Output of a DFT surrogate for known or invented materials.

| crystal | space group | case | theory | remark | result |
|---|---|---|---|---|---|
| InCr2Al3 | Fmmm | - | ML-r²SCAN | - | estimated energy gap 0.0 eV |
| non-crystalline Zr0.6Al0.21Bi0.19O1.8 | - | - | ML-r2SCAN with HSE06's shift | a learned potential made the glass; this method failed a lab check | estimated Tauc band gap 4.3 eV |
| Pb2ZrTiO6 | R3m | substitutional F on the O site (FO), at the allowed chemical potentials that minimize its formation energy | ML-r2SCAN with HSE06 band edges | further charges may be stable | midgap formation energy -0.1 eV |
| LiZnAs | F-43m | - | ML-r²SCAN | - | valence-band hole effective mass 0.4 m₀ |
| monolayer MoSi2N4 on Bi(01-12) | - | - | ML-r2SCAN+rVV10 with HSE06 band edges | this method failed a lab check | n-type barrier height 0.4 eV |
| TaReRh(0001) | P-3m1 | - | ML-r2SCAN+rVV10 | - | surface energy per unit area 2.3 J/m^2 |
| Al10Cu4Ni4PdPt | R3m | - | ML-r²SCAN | - | formation enthalpy -0.5 eV atom⁻¹ |
| Ba3GeS5(010) | Pnma | - | ML-r²SCAN | - | surface energy per unit area 0.5 J/m^2 |
| CuC6O2N6H8 | P4/mmm | - | ML-r2SCAN+rVV10 | - | average electron effective mass 19 m₀ |
| Sc3Al15Ga5Cu9 | P2_1/m | - | ML-r2SCAN+rVV10 | - | rigidity modulus 65 GPa |
| non-crystalline Zr0.73W0.16Ta0.11O2.215 | - | - | ML-r2SCAN+rVV10 | a learned potential made the glass | material density 6.0 g cm⁻³ |
| NbV4Ir5(01-18) | R3 | - | ML-r²SCAN | - | work function 4.5 eV |
| β-Al1.5In0.25Ga0.25O3/β-Al0.75In0.5Ga0.75O3 on β-Al1.25In0.5Ga0.25O3(001) | - | - | an ML model of a dielectric-dependent hybrid + spin-orbit coupling | this method failed a lab check | valence-band offset (β-Al1.5In0.25Ga0.25O3 minus β-Al0.75In0.5Ga0.75O3) -0.4 eV |
| Hg2Ra2Ti2O7 | P-3 | - | ML-r²SCAN | - | rigidity modulus 23 GPa |
| Y2MoO3(SeO3)3 | P-1 | - | ML-r²SCAN | - | static relative permittivity 12 |
| Sr3PbMgO6 | R-3c | - | ML-r2SCAN+U | - | valence-band hole effective mass 4 m₀ |